crystal & space group & functional & optical birefringence (λ → ∞) \\
\hline
SbZn2F9 & C2 & ML-r2SCAN+U shifted to the HSE06 gap & 0.0089 \\
O$_{48}$Te$_{11}$UW$_{4}$ & P$\bar{1}$, No. 2 & ML-r2SCAN shifted to the HSE06 gap & 0.039 \\
Ca$_{5}$ClO$_{12}$V$_{3}$ apatite & - & ML-r2SCAN shifted to the HSE06 gap & 0.0131 \\
Cl$_{48}$KNa$_{16}$Pu$_{8}$Tl$_{7}$ & R3, No. 146 & ML-r2SCAN+rVV10 shifted to the HSE06 gap & 0.0087 \\
F$_{5}$Li$_{2}$OTc & P$\bar{4}$2c, No. 112 & ML-r2SCAN+U shifted to the HSE06 gap & 0.190 \\
Br$_{4}$Cl$_{2}$SeTl$_{2}$ & I4/m, No. 87 & ML-r2SCAN+rVV10 shifted to the HSE06 gap & 0.121 \\
InSSeY & R3m, No. 160 & ML-r2SCAN+rVV10 shifted to the HSE06 gap & 0.093 \\
TlSnF3 & P21/m & ML-r2SCAN+rVV10 shifted to the HSE06 gap & 0.119 \\